Formula, Space group, Case, Functional, Remark, Result
tetragonal TaSmLiRbO5, P4/nmm, -, ML-HSE06, -, high-frequency dielectric constant 3.32
monoclinic NaMnSe2O8, C2/m, -, ML-r2SCAN, -, static dielectric constant ε_0 7.6
Ta2O5(110)/CaPtF6(01-12) heterojunction, -, -, ML-r2SCAN+rVV10 with HSE06 band edges, -, valence band offset of Ta2O5 with respect to CaPtF6 1.25 eV
Cu(110)/GaSb(100) interface, -, -, ML-r2SCAN+rVV10 with HSE06 band edges, this method failed a lab check, Schottky barrier to the conduction band 0.57 eV
F-43m SiC(111)B on Fm-3m K2Se(111), -, -, ML-r2SCAN+rVV10, this method failed a lab check, separation work 1.05 J/m²
rhombohedral FSr4Pd15, R-3m, -, ML-r2SCAN, -, estimated band gap E_g 0.00 eV
monoclinic Cs2CN2, C2/m, -, ML-r2SCAN, -, static dielectric constant ε_0 8.1
Cd2TiRuO6, R3, -, ML-HSE06, -, estimated band gap E_g 1.71 eV
tetragonal SiGe8, I4/mmm, (110) slab, ML-r2SCAN, -, surface energy σ 0.98 J/m²
orthorhombic Al5ZnNi6, Immm, -, ML-r2SCAN, -, plasma frequency 6.57 eV
RbLaO2(10-14)/CuAlS2(110) heterojunction, -, -, ML-r2SCAN+rVV10 with HSE06 band edges, -, valence band offset of RbLaO2 with respect to CuAlS2 -0.41 eV
zincospiroffite (Zn2Te3O8), -, N incorporated on the Te sublattice, ML-r2SCAN with HSE06 band edges, further charges may be stable, charge-state transition level (0/-) referenced to the VBM 1.61 eV
ScVO4(101)/Sr3Ti2O7(001) stack, -, -, ML-r2SCAN+rVV10, this method failed a lab check, separation work 1.15 J/m²
Sr2Bi6O13, C2/c, Sr on O's site, ML-r2SCAN with HSE06 band edges, further charges may be stable, charge-state transition level (0/-) referenced to the VBM 1.42 eV
Ag3Zn on a-SiO2, -, -, ML-r2SCAN, a learned potential made the glass; this method failed a lab check, EWF 3.94 eV
LiCrCl4·2H2O, C2/c, "(10-1) surface, from the bulk band edges", ML-HSE06, -, IP 7.95 eV
cubic Pd4Ca3Ge4, I-43m, -, ML-r2SCAN, -, estimated band gap E_g 0.00 eV
amorphous As91Ta9 oxynitride with 22% N, -, -, an ML model of a learned potential, -, mass density 4.37 g cm⁻³
a-Ga2O3-Al2O3 (molar ratio 72:28), -, -, ML-r2SCAN+rVV10, a learned potential made the glass, formation energy -2.33 eV per atom
orthorhombic Nb2CaS4, Pbcm, Ca-on-S antisite defect, ML-DD-RSH-CAM, further charges may be stable, charge-state transition level (0/-) referenced to the VBM 0.70 eV
monoclinic CuKS2, C2/c, "neutral missing K atom, K-rich chemical potentials", ML-r2SCAN, -, E_f 3.79 eV
Nb4AlC3(0001)/AgScSe2(0001) interface, -, -, ML-r2SCAN+rVV10 with HSE06 band edges, this method failed a lab check, Schottky barrier to the conduction band 0.33 eV
monoclinic strontium cyanamide, C2/m, O incorporated on the N sublattice, ML-HSE06, further charges may be stable, charge-state transition level (0/-) referenced to the VBM 3.18 eV
orthorhombic SnLaSb, Cmcm, (151) slab, ML-r2SCAN+rVV10, -, work function φ 3.72 eV
orthorhombic Ca7SiN6, Cmce, -, ML-r2SCAN, -, static dielectric constant ε_0 17.6
CsCaDySe3, P21/c, (100) surface, ML-r2SCAN, 4f levels left out, IP 3.36 eV
body-centered cubic W(110)/ZnO(10-10) stack, -, -, ML-r2SCAN+rVV10, this method failed a lab check, separation work 2.46 J/m²
hexagonal Ag4Cr3La3GeSe13, P63, -, ML-HSE06, -, high-frequency dielectric constant 8.9
monoclinic Sn12Zr35C25, C2/m, -, ML-r2SCAN, -, bulk elastic modulus 148 GPa
WS2 monolayer channel with an a-Dy2Zn2O5 dielectric, -, -, ML-r2SCAN with hybrid band edges, a learned potential made the glass; this method failed a lab check; 4f levels left out, electron injection barrier 1.71 eV
trigonal FeBiSr2S5, P31m, -, ML-HSE06, -, high-frequency dielectric constant 6.73
PtIn2/F-terminated diamond(110) contact, -, -, ML-r2SCAN with HSE06 band edges, this method failed a lab check, Schottky barrier to the conduction band 0.67 eV